Surrogate-model predictions

BeO, S_int, q = -2, wurtzite by ML-estimated r2SCAN -> hopping barrier for long-range diffusion 2.4 eV
Au [Fm-3m], vacancy-mediated lutetium diffusion, fcc, on Au's site, paired with a vacancy of Au by ML-estimated r2SCAN -> hopping barrier for long-range diffusion 1.19 eV